Crystal	Symmetry	Functional	High-frequency dielectric constant
tetragonal Ba2ZnF6	No. 139	ML-DFT-r2SCAN	2.52
Sr6Zn3SbSe6F9	P-4m2	ML-DFT-r2SCAN	4.78